# Learned estimates of DFT results for real and hypothetical materials (not calculations)

monolayer MoTe2 on VTe2 by ML-r2SCAN+rVV10 with HSE06 band edges (remark: this method failed a lab check) → Ec − EF at the interface 1.0 eV
amorphous Ti0.62Sr0.3Ta0.08O1.74 by ML-r2SCAN+rVV10 (remark: a learned potential made the glass) → mass per unit volume 4.5 g/cm3
Pb2ZnSi2O7 in P4_2/mnm by ML-HSE → ion-clamped dielectric constant 3.6
In0.6875Al0.3125P/In0.1875Al0.8125As on InP(001) by ML-HSE06 with spin–orbit coupling (remark: this method failed a lab check) → conduction band offset ΔEc (positive if lower in the first layer) 0.1 eV
amorphous Te0.74Ge0.26O2 by ML-r2SCAN+rVV10 (remark: a learned potential made the glass) → mass per unit volume 5.3 g/cm3
In0.9375Al0.0625P/AlP0.375Sb0.625 on InP(001) by ML-HSE06 with spin–orbit coupling (remark: this method failed a lab check) → valence band offset ΔEv (positive if lower in the second layer) -0.5 eV
CaIrSb3 (calcium iridium antimonide) in I4mm by ML-r²SCAN → estimated electronic band gap 0.0 eV
K2HgSnS4 (potassium mercury tin sulfide) in P2_1, neutral S vacancy defect, S-rich by ML-r2SCAN+rVV10 → ΔEf 1.3 eV
Na2Sn2O3 in R-3m by ML-r²SCAN (remark: without LO-TO splitting) → highest phonon wavenumber at q = 0 (without LO–TO splitting) 658 cm⁻¹
amorphous SiYOxNy (Si:Y = 54:46, O:N = 64:36) by ML-r²SCAN (remark: a learned potential made the glass) → estimated bandgap with tail states 3.5 eV
Zr2Cu on Ga2AsSb(001) by ML-r²SCAN → γ_int -0.8 J/m2
ZrAg on ZnO(000-1) by ML-r²SCAN → γ_int -3.3 J/m2